Estimated by a model fitted to DFT

YCo5(0001) grown on Sr(10-10) / ML-predicted r²SCAN+rVV10 / work of separation 2.5 J/m²
C2/m Ni3Sn4(100) on Pm-3m SrHg(100) / ML-predicted r²SCAN+rVV10 / work of separation 2.1 J/m²
Ni(001) on B-terminated aluminium diboride-type VB2(0001) / ML-predicted r²SCAN+rVV10 (remark: this method has passed no lab check, and failed one on pairs that react) / work of separation 5.2 J/m²
Y(0001) on rock salt-type VC(001) / ML-predicted r²SCAN+rVV10 (remark: this method has passed no lab check, and failed one on pairs that react) / work of separation 2.9 J/m²
Cu(111) grown on SnS(100) / ML-predicted r²SCAN+rVV10 (remark: this method failed a lab check: work of separation) / work of separation 1.2 J/m²
CuAu(110) grown on KSmS2(0001) / ML-predicted r²SCAN+rVV10 (remark: this method failed a lab check: work of separation) / work of separation 0.4 J/m²
PtSi(100) grown on Li3N(10-10) / ML-predicted r²SCAN+rVV10 (remark: this method failed a lab check: work of separation) / work of separation 2.5 J/m²
Au(110) grown on Cd2GeAs4(001) / ML-predicted r²SCAN+rVV10 (remark: this method failed a lab check: work of separation) / work of separation 1.3 J/m²
Pd(110) grown on Ni3Ge(110) / ML-predicted r²SCAN+rVV10 / work of separation 4 J/m²
I4/m Nb5Te4(100) on P-3m1 La2O2S(0001) / ML-predicted r²SCAN+rVV10 (remark: this method failed a lab check: work of separation) / work of separation 0.2 J/m²
CuPd(110) on lithiophosphate-type Li3PO4(010) / ML-predicted r²SCAN+rVV10 (remark: this method failed a lab check: a work of adhesion's change between two substrates) / work of separation 0.8 J/m²
Be(10-10) grown on AlN(11-20) / ML-predicted r²SCAN+rVV10 (remark: this method failed a lab check: work of separation) / work of separation 2.1 J/m²